Machine-learning estimates, not calculations

According to ML-predicted r2SCAN+rVV10, C2/m Lu2Si2O7(110) on P63/mmc TlInS2(0001) has a work of separation of 0.28 J/m².
According to ML-predicted r2SCAN+rVV10, Cmc21 Cs2S3(110) on I4/mcm CsN3(100) has a work of separation of 0.31 J/m².